Formula  Symmetry  Case  Theory  Result
Al8ZnCd3Te16  P42/mcm  -  ML-r2SCAN  ωLO,max at Γ 366 cm⁻¹
BaPd4Al8  I4/mmm  -  ML-r2SCAN  DOS at the Fermi level 0.27 per eV per atom
AgMgPdF6  C2/c  at 300 K  ML-r2SCAN  ρc_v 2.6 MJ/(m³ K)
emplectite BiCuS2  -  -  ML-r²SCAN shifted to the HSE06 gap  limiting efficiency of a 0.5-micrometre-thick solar cell based on the direct absorption spectrum 25 %
chromium niobate (CrNbO4)  P2_12_12  -  ML-r2SCAN  magnetization 0.01 T
BaMnZnSi2  I-4m2  -  ML-r2SCAN  DOS at the Fermi level 0.27 per eV per atom
Gd4Ni2Sn3Se3S  P-3m1  -  ML-r2SCAN  650 nm reflectance 40 %
Co2Ni3  I4/mmm  -  ML-r2SCAN  magnetization 1.28 T
Al3O3(VO4)  R3m  -  ML-r2SCAN  highest infrared intensity among the vibrational modes 2675 km/mol
Co2In3O8  Pmn2_1  at 300 K  ML-r²SCAN+U  v_median of heat-carrying phonons 3.2 km s⁻¹
Na2(SeH)Cl  P2_1/m  -  ML-r²SCAN+SOC  bandgap (r2SCAN, SOC included) 3.5 eV
Sr4GaTaO8  Cmmm  at 300 K  ML-r2SCAN  percent 4-phonon contribution to τ⁻¹ of heat-carrying phonons 17
BaSr23Ca8O32  P4/mmm  -  ML-HSE06  predicted band-gap energy (incl. SOC) 4.5 eV
CaCdZn2Se4  P2_1  -  ML-r²SCAN+rVV10  me* along c 0.20 m₀
Sc3CI3  R-3  -  ML-r²SCAN+rVV10  E_coh 4.7 eV atom⁻¹
CuNiFrS3  P212121  -  ML-r2SCAN  E_bind of the hole polaron 24 meV
TiTeO4  P2_1/c  -  ML-DD-r²SCANH with spin-orbit coupling  DD-r²SCANH Eg(min. direct) − Eg(fundamental) 0.06 eV
Te2BaZn3Bi4  P-4m2  -  ML-r²SCAN+rVV10  crystal density 7.7 g/cc
Ca3IrO5  C2/c  -  ML-HSE06  magnetic energy difference ΔE = E_other − EFM (lowest-energy other order) -3 meV per magnetic atom
V2Fe2TeO7  Cm  -  ML-r²SCAN+U and HSE06  band center of the strongest IR absorption 626 cm⁻¹
ScZn2Pd5  I4/mmm  -  ML-r2SCAN  speed of sound (transverse waves) 2.5 km s⁻¹
Sc7Ti5Nb7Se15  P-6m2  -  ML-r2SCAN  visible transmittance T_vis at a film thickness of 10 nm 30 %
Ca5Ge2N6  P-42c  -  ML-r²SCAN+SOC  conduction-band spin splitting 0 meV
ordered Ga0.5Al0.5Sb  R3m  -  ML-r²SCAN+rVV10 and r²SCAN  maximum energy harvesting figure of merit 0.2 GPa